Rough figures, taken from calculations and perturbed at random.

System: the (Ge_C–O_C) defect complex in cubic diamond (carbon); functional: approximate DFT-HSE06; transition level below conduction band (0/-1): 2.40 eV.
Within approximate r2SCAN (VASP, relaxed), the shift of the electron barrier for sample 21 of the contact of amorphous Ti0.50Si0.50 on silicon with Si replaced by S at plane 3, site 2 (4 Si neighbours) comes to -0.59 eV.
Q: What is the approximate DFT-HSE06 binding energy (positive if they attract) (between neutral defects) for the (Sn_Ga–F_i) defect complex in wurtzite gallium mononitride (remark: F_i can rearrange into a lower defect)? A: 3.19 eV.
Entry for Tl in place of Ge or Si at the interface of Si0.5Ge0.5 on Si(001) (1.69×10¹⁴ per cm²) (remark: the alloy is an ordered stand-in): approximate DFT-r2SCAN energy relative to the main interface site (in place of Si, in the first atomic layer of Si) = about 0.08 eV.
The value we adopt for the approximate DFT-r2SCAN migration barrier (in all three dimensions) of N_i diffusion in ordered zinc-blende SiGe (F-43m, q = -1) is about 1.4 eV.
Using approximate r2SCAN+rVV10 with HSE06 band edges, we find that the valence offset (film less substrate) for the tetragonal copper tungsten sulfide (001)/orthorhombic magnesium germanium nitride (010) heterointerface is about 0.1 eV.
For reference, the approximate DFT-HSE06 shift of the band offsets (GaAs less Ge) for the GaAs/Ge(110) heterojunction with C replacing an interfacial Ge atom (areal density 1.46 × 10¹⁴ cm⁻²) is about 0.1 eV.
What does approximate DFT-r2SCAN give for the migration barrier (within the (0 0 1) plane) of Zn_i diffusion in wurtzite gallium mononitride (P6_3mc, q = +2)? 0.7 eV.
Checked the approximate DFT-r2SCAN vacancy formation energy for diffusion of Ir-site Mo via Ir vacancies in fcc iridium (Fm-3m) and got about 1.16 eV.
